Compound & Symmetry & Theory & Remark & Result \\
\hline
Zr3Nb2Sn2Si & I4/m, #87 & ML-r²SCAN & - & shear modulus 65 GPa \\
a-Er0.6Si0.4O1.7–GaN interface & - & ML-r2SCAN with hybrid band edges & a learned potential made the glass; this method failed a lab check; 4f levels left out & band offset CBM(Er0.6Si0.4O1.7) − CBM(GaN) 2.55 eV \\